Estimates for ideal, clean interfaces

Within surrogate r2SCAN+rVV10, the TbHg (111) [Pm-3m]/MgPd (110) [Pm-3m] interface is found to have a work of separation of 2.07 J/m². Within surrogate r2SCAN+rVV10, the KMgH3 (110) [Pm-3m]/MoS2 (0001) [R3m] interface is found to have a work of separation of 0.26 J/m². Within surrogate r2SCAN+rVV10, Pbcn W2C(010) on Pnnm CrB4(001) is found to have a work of separation of 5.83 J/m². the HfS3 (001) [P2_1/m]/Ge2Sb2Te5 (0001) [P-3m1] interface was studied in surrogate r2SCAN+rVV10, where its work of separation equals 0.28 J/m². Pm-3m TiRu(110) on Im-3m Na(110) was studied in surrogate r2SCAN+rVV10, where its work of separation equals 1.45 J/m². the W2B (101) [I4/mcm]/HfB2 (11-20) [P6/mmm] interface was studied in surrogate r2SCAN+rVV10, where its work of separation equals 5.39 J/m². the SnSe2 (0001) [P-3m1]/CeO2 (111) [Fm-3m] interface was studied in surrogate r2SCAN+rVV10, where its work of separation equals 0.5 J/m². P6/mmm LaZn5(0001) on Pnma LaGaO3(110) was studied in surrogate r2SCAN+rVV10 (remark: this method failed a lab check: work of separation), where its work of separation equals 1.31 J/m². Within surrogate r2SCAN+rVV10, C2/c Pd5B2(100) on Fm-3m InTe(110) is found to have a work of separation of 2.02 J/m². Within surrogate r2SCAN+rVV10, the PdCu3 (111) [Pm-3m]/Na2O (111) [Fm-3m] interface (remark: this method failed a lab check: work of separation) is found to have a work of separation of 0.64 J/m². Within surrogate r2SCAN+rVV10, Cmcm ZrSi2(021) on R3m Sb2TeSe2(0001) (remark: this method failed a lab check: work of separation) is found to have a work of separation of 0.48 J/m². Within surrogate r2SCAN+rVV10, the WC (11-20) [P-6m2]/BaPdS2 (010) [Cmcm] interface (remark: this method failed a lab check: work of separation) is found to have a work of separation of 1.38 J/m². the ScB2 (0001) [P6/mmm]/Ba4Sb2O (001) [I4/mmm] interface was studied in surrogate r2SCAN+rVV10 (remark: this method failed a lab check: work of separation), where its work of separation equals 1.4 J/m². the La2O3 (0001) [P-3m1]/Tb2O2Te (101) [I4/mmm] interface was studied in surrogate r2SCAN+rVV10, where its work of separation equals 1.04 J/m². P63/mcm Ti5Si3(0001) on Im-3m Mo(111) was studied in surrogate r2SCAN+rVV10, where its work of separation equals 5.07 J/m². the Fe4N (100) [Pm-3m]/Zr5Si3 (10-10) [P6_3/mcm] interface was studied in surrogate r2SCAN+rVV10, where its work of separation equals 4.33 J/m².